Surrogate-model predictions

At the ML-predicted HSE06 level, the (Na$_\text{Ga}$–N$_\text{O}$) defect complex in InGaZnO$_4$ (IGZO) (P2/m, monoclinic) (modeled as an ordered alloy) (remark: shallow levels aren't counted) shows a (3+/2+) defect level above the top of the valence band of 1.11 eV. According to ML-HSE06, the (Sb$_\text{Zr}$–Mg$_\text{Hf}$) defect complex in HfZrO$_4$ (HZO) (Pc, monoclinic) (modeled as an ordered alloy) has a binding energy of the complex (neutral defects, energy cost of separating the pair) of 3.63 eV. According to ML-r2SCAN, vacancy-assisted diffusion of substitutional N on O sites in BeO (beryllium oxide) (P6$_3$mc, hexagonal) (wurtzite, q=+3) has a migration barrier of 2.42 eV. According to ML-estimated HSE06, the (Zn$_\text{Si}$–P$_\text{Si}$) defect complex in β-silicon nitride (P6$_3$/m, hexagonal) (remark: shallow levels aren't counted) has a (-/3-) defect level above the top of the valence band of 5 eV. According to ML-HSE06, the (N$_\text{i}$–Cr$_\text{i}$) defect complex in Si (silicon) has a binding energy of the complex ((Cr$_\text{i}$–N$_\text{i}$) (q = +1) from Cr$_\text{i}$ (q = +1) + N$_\text{i}$ (q = 0), energy cost of separating the pair) of 1.46 eV. At the ML-predicted HSE06 level, the (Ca$_\text{Ti}$–Al$_\text{Ti}$) defect complex in anatase (titanium dioxide) shows a binding energy of the complex ((Al$_\text{Ti}$–Ca$_\text{Ti}$) (q = +1) from Al$_\text{Ti}$ (q = 0) + Ca$_\text{Ti}$ (q = +1), energy cost of separating the pair) of 0.85 eV. According to estimated HSE06, the (Se$_\text{O}$–La$_\text{Hf}$) defect complex in monoclinic hafnium oxide (P2$_1$/c, monoclinic) has a binding energy of the complex ((La$_\text{Hf}$–Se$_\text{O}$) (q = +1) from La$_\text{Hf}$ (q = -1) + Se$_\text{O}$ (q = +2), energy cost of separating the pair) of 1.01 eV. According to ML-HSE06, the (Na$_\text{i}$–H$_\text{i}$) defect complex in zinc-blende SiGe (modeled as an ordered alloy) (remark: shallow levels aren't counted) has a (2+/0) defect level above the top of the valence band of 0.03 eV. At the ML-HSE06 level, vacancy-assisted diffusion of substitutional Ti on B sites in BAs (boron arsenide) (F-43m, cubic) (zinc-blende, q=-4) shows a migration barrier of 3.74 eV. According to estimated HSE06, the (Y$_\text{B}$–S$_\text{N}$) defect complex in BN (boron nitride) (F-43m, cubic) (remark: shallow levels aren't counted) has a (+/0) defect level below the bottom of the conduction band of 0.3 eV. At the estimated HSE06 level, the (Sc$_\text{Zn}$–Mn$_\text{Zn}$) defect complex in ZnTe (zinc telluride) shows a binding energy of the complex ((Mn$_\text{Zn}$–Sc$_\text{Zn}$) (q = 0) from Mn$_\text{Zn}$ (q = -1) + Sc$_\text{Zn}$ (q = +1), energy cost of separating the pair) of 0.47 eV. According to estimated HSE06, F on O's site next to La on Mg's site in MgO (Fm-3m) has a binding energy of the complex (neutral defects, energy cost of separating the pair) of 0.65 eV. At the ML-predicted HSE06 level, In on Zn's site next to interstitial Co in zinc-blende ZnS (F-43m) (remark: shallow levels aren't counted) shows a (+/0) defect level above the top of the valence band of 2.7 eV. At the ML-HSE06 level, the (P$_\text{Si}$–Hf$_\text{C}$) defect complex in 4H-silicon carbide (remark: shallow levels aren't counted) shows a (2+/+) defect level above the top of the valence band of 0.84 eV. At the ML-r2SCAN level, vacancy-assisted diffusion of substitutional C on O sites in In$_2$O$_3$ (indium oxide) (Ia-3, cubic) (bixbyite, q=-2) shows a migration barrier of 2.49 eV. At the ML-predicted HSE06 level, Al on Cd's site next to interstitial F in zinc-blende CdTe (F-43m) shows a binding energy of the complex (p-type limit, E$_F$ = E$_v$, energy cost of separating the pair) of 0.14 eV.